Estimated by a model fitted to DFT

Ga(010) on VC(001) by surrogate r²SCAN+rVV10 (remark: this method has passed no lab check, and failed one on pairs that react) → work of separation 1.54 J/m^2